Calculated results with some random noise added

Si (space group Fd-3m), migration of interstitial manganese, diamond-cubic, charge +1, unpaired electrons: 4 by approximate r2SCAN -> migration barrier (in all three dimensions) 0.92 eV
BeO, vacancy-assisted S on O sites (with V_O) [+2], wurtzite by approximate HSE06 -> migration barrier (within the (0 0 1) plane) 2.77 eV
Ge (space group Fd-3m), Bi hopping via vacancies, diamond-cubic, on Ge's site, paired with a vacancy of Ge, charge -2, unpaired electrons: 1 by approximate r2SCAN (remark: At the lowest form or the saddle a carrier is only weakly bound, and spreads over much of the supercell; The program warned of excitonic_instability at the lowest form or on the highest hop, so an electronic state may not be the lowest) -> kinetic barrier to long-range diffusion (in all three dimensions) 1.03 eV
YF3 (space group Pnma), Sb interstitial in charge state +3, orthorhombic by approximate r2SCAN -> long-range migration barrier (along [0 1 0]) 0.9 eV
TiC (space group Fm-3m), In_Ti bound to a nearest-neighbour Ti vacancy, rock-salt by approximate r2SCAN (remark: The search reached its limit of time before it had tried every likely hop, so a lower path is likelier than usual; The C atoms round a vacancy of Ti can bond to each other in many ways, of which a search meets only some) -> long-range migration barrier (in all three dimensions) 6.07 eV
ZrSiO4 (space group I41/amd), interstitially diffusing Br in charge state +1, zircon-type by approximate HSE06 -> activation energy for migration (along [0 0 1]) 0.44 eV
GaP (space group F-43m), Cr migration by the interstitial mechanism, zinc-blende, charge +1, unpaired electrons: 5 by approximate r2SCAN -> kinetic barrier to long-range diffusion (in all three dimensions) 0.68 eV
GaSb, Pt_i with charge 0, zinc-blende by approximate r2SCAN -> diffusion barrier (in all three dimensions) 0.12 eV
SiGe, +2 state of Ca in interstitial configuration, ordered zinc-blende by approximate HSE06 -> migration barrier (in all three dimensions) 1.45 eV
InP, Ti interstitial with charge +2, zinc-blende, unpaired electrons: 2 by approximate r2SCAN -> diffusion barrier (in all three dimensions) 1.6 eV
Ga2O3 (space group C2/m), W on interstitial sites, q = +6, β-phase by approximate r2SCAN (remark: r2SCAN's barrier changed by +0.30 eV from the smaller supercell to the larger, so it may not be converged in the cell's size; The r2SCAN search in 90 sites also met a path whose top is at only about 1.7 eV) -> migration barrier (along [0 1 0]) 2.27 eV
MoS2 (space group P63/mmc), O_S with a neighbouring V_S in the 0 charge state, bulk 2H by approximate HSE06 (remark: At the highest saddle the closed shell isn't the lowest electronic state; If the spin changes on the way, to 2 unpaired electrons, the barrier in r2SCAN could be as low as 2.74 eV; If the spin changes on the way, to 2 unpaired electrons, the barrier in HSE06 could be as low as 2.54 eV) -> long-range migration barrier (within the (0 0 1) plane) 3.37 eV
LaAlO3, In in interstitial configuration, q = +1, rhombohedral by approximate HSE06 (remark: r2SCAN's barrier changed by -0.31 eV from the smaller supercell to the larger, so it may not be converged in the cell's size) -> migration energy (within the (0 0 1) plane) 1.51 eV
fcc Pt, Mo_Pt–V_Pt pair by approximate r2SCAN -> migration barrier (in all three dimensions) 2.2 eV
SiC (space group P63mc), Si-site Se with an adjacent Si vacancy [+1], 4H, unpaired electrons: 1 by approximate HSE06 -> energy barrier for diffusion (excluding formation) (within the (0 0 1) plane) 6.26 eV
zinc-blende CdTe, P on interstitial sites [+1] by approximate HSE06 (remark: At the highest saddle the closed shell isn't the lowest electronic state) -> kinetic barrier to long-range diffusion (in all three dimensions) 0.98 eV
zinc-blende GaAs, diffusing Ag interstitials, q = +1 by approximate HSE06 -> activation energy for migration (in all three dimensions) 0.09 eV
Ir, Pt_Ir with a neighbouring V_Ir, fcc by approximate r2SCAN -> diffusion barrier (in all three dimensions) 2.67 eV
monoclinic HfO2, mobile interstitial Au with charge -1 by approximate r2SCAN (remark: The r2SCAN search in 96 sites also met a path whose top is at only about 1.6 eV) -> migration barrier (within the (1 0 0) plane) 1.85 eV
BAs, mobile interstitial Be carrying total charge +2, zinc-blende by approximate HSE06 -> activation energy for migration (in all three dimensions) 1.09 eV
TiN (space group Fm-3m), Nb_Ti with a neighbouring V_Ti, rock-salt by approximate r2SCAN -> rate-limiting migration barrier (in all three dimensions) 4.59 eV
C, diffusing Hf interstitials carrying total charge +1, diamond-cubic, unpaired electrons: 1 by approximate r2SCAN (remark: In r2SCAN a form with the displaced host atom further from the guest, or the host further rearranged, lies up to 1.2 eV below the lowest compact form) -> activation energy for migration (in all three dimensions) 2.39 eV
ZnO, Hf interstitial [+4], wurtzite by approximate r2SCAN -> migration energy (within the (0 0 1) plane) 2.1 eV
Si2N2O (space group Cmc21), S_N with a neighbouring V_N [+2], orthorhombic by approximate HSE06 (remark: At the highest saddle the closed shell isn't the lowest electronic state) -> hopping barrier for long-range diffusion (along [0 0 1]) 5.29 eV
rutile SnO2, interstitial Au atom in charge state +3 by approximate r2SCAN -> kinetic barrier to long-range diffusion (along [0 0 1]) 1 eV
hcp Co, Ru(Co) diffusing via V(Co) by approximate r2SCAN -> migration enthalpy (in all three dimensions) 0.66 eV
HfSiO4 (space group I41/amd), Cu migration by the interstitial mechanism, zircon-type, charge +1 by approximate r2SCAN -> long-range migration barrier (along [0 0 1]) 0.24 eV
Al2O3 (space group C2/m), Mg on Al moving with a neighbouring V_Al, q = -4, θ-phase by approximate HSE06 -> migration barrier (along [0 1 0]) 2.57 eV
rhombohedral YOF, Fe_Y + V_Y complex in the -3 charge state, unpaired electrons: 5 by approximate r2SCAN -> rate-limiting migration barrier (within the (0 0 1) plane) 3.14 eV
tetragonal SrTiO3, interstitial F atom with charge -1 by approximate r2SCAN -> hopping barrier for long-range diffusion (within the (1 1 0) plane) 0.64 eV
ZrO2 (space group P21/c), Pt interstitial in charge state +2, monoclinic by approximate r2SCAN -> migration energy (along [1 0 1]) 3.95 eV
wurtzite AlN, -1 state of the As interstitial by approximate r2SCAN -> migration barrier (in all three dimensions) 1.61 eV